* BeO(10-10)/HfS2(0001) interface: ML-r2SCAN+rVV10 with HSE06 band edges valence offset (film less substrate) -1.4 eV
* LiAuF4 (C2/c), Au on Li's site: ML-r2SCAN with HSE06 band edges (remark: further charges may be stable) transition level above valence band (+1/0) 2.0 eV
* Sr3InCrO6 (R-3c), neutral Cr vacancy, Cr-rich: ML-r2SCAN+U formation energy 7.1 eV
* melt-quenched amorphous Mg72N26C2 (2.463 g/cc): ML-r2SCAN+rVV10 (remark: a learned potential made the glass) Young's modulus 90 GPa
* trigonal Ta2Si2Ge2O13 (No. 150): ML-HSE06 electronic permittivity 3.2
* tetragonal SrYGaTiO6 (102) surface (No. 129): ML-r2SCAN ionization potential 6.1 eV
* monoclinic KPu(PO4)2 (110) surface (No. 12): ML-r2SCAN+rVV10 surface energy 0.6 J/m²
* In0.9375Al0.0625As/AlAs0.5Sb0.5 on InAs0.0625P0.9375(110): ML-HSE06+SOC (remark: this method failed a lab check) electron barrier from the first layer into the second 0.9 eV